Estimates, from a fitted model

# ML-estimated energy gap [electron volts]; ML-estimated relative permittivity; ML-estimated thermal conductivity [W/mK]; ML-estimated enthalpy of formation [eV/atom]; ML-estimated hardness [GPa]
NaCl15 | 3.05 3.85 1.17 -0.34 0.53
Au0.75Ga0.25N5O14 | 2.75 4.23 2.24 -0.26 1.44
BaLiErS3 | 3.30 13.1 1.68 -2.22 2.72
SrIn6Pb7S17 | 1.65 59 0.66 -0.72 1.32
Mn0.01Cd0.99Te | 1.55 10.5 4.12 -0.51 0.63
Ag0.97Ca0.03CoO2.06 | 1.56 11.4 8.0 -0.98 7.0
Li0.3Ta0.3Nb0.7S2 | 0.58 18.9 2.16 -1.32 4.71
Li2AlInSe4 | 3.13 8.0 2.91 -1.12 1.90